Estimated by a model fitted to DFT

| compound | functional | remark | work of separation per unit area [J/m2] |
|---|---|---|---|
| hexagonal Ti3SiC2(10-12)/trigonal IrGe4(10-11) junction | surrogate r²SCAN+rVV10 | - | 2.2 |
| orthorhombic BiTi8O7(010)/tetragonal In(110) junction | surrogate r²SCAN+rVV10 | - | 1 |
| orthorhombic CrB4(101)/hexagonal Ho(10-10) junction | surrogate r²SCAN+rVV10 | - | 3.8 |
| cubic TbN(100)/rhombohedral KBiS2(11-20) junction | surrogate r²SCAN+rVV10 | - | 0.7 |
| I-4 Ni3P(110) on Pnnm RuSb2(010) | surrogate r²SCAN+rVV10 | this method failed a lab check: work of separation | 2 |
| cubic LaTe(100)/SiO2(001) [I-42d] junction | surrogate r²SCAN+rVV10 | this method failed a lab check: work of separation | 1.7 |
| cubic HfN(100)/tetragonal VNi3(001) junction | surrogate r²SCAN+rVV10 | - | 3.4 |
| cubic MgAg(100)/monoclinic PrCuS2(001) junction | surrogate r²SCAN+rVV10 | this method failed a lab check: work of separation | 1.1 |
| Pm-3m BaZrO3(110) on R-3 Ba2BiSbO6(11-20) | surrogate r²SCAN+rVV10 | - | 2.4 |
| orthorhombic TiGe2(001)/orthorhombic Ag3Sn(001) junction | surrogate r²SCAN+rVV10 | - | 1.6 |
| hexagonal TaB2(10-11)/cubic Na3OCl(110) junction | surrogate r²SCAN+rVV10 | this method failed a lab check: work of separation | 0.5 |
| monoclinic Sc2Si2O7(010)/tetragonal CuPN2(110) junction | surrogate r²SCAN+rVV10 | - | 1.1 |
| hexagonal V2AlC(0001)/cubic CsCl(100) junction | surrogate r²SCAN+rVV10 | this method failed a lab check: work of separation | 0.9 |
| tetragonal CoPt(100)/tetragonal Pd4S(100) junction | surrogate r²SCAN+rVV10 | - | 3.5 |
| rhombohedral Bi(0001)/cubic TbZn(111) junction | surrogate r²SCAN+rVV10 | - | 2 |
| tetragonal Ba2ZnN2(110)/tetragonal Ga2Te5(100) junction | surrogate r²SCAN+rVV10 | - | 0.5 |